# Surrogate-model predictions for known or invented materials

1. Ta5As4 (I4/m), (310) surface: an ML model of the study of adsorption in HSE06 (starting from r²SCAN's structures) adsorption energy of H by HSE06 -0.45 eV
2. intermetallic MnMo3(110) surface (Pm-3m): ML-r²SCAN adsorption energy of NH3 by r2SCAN -1.02 eV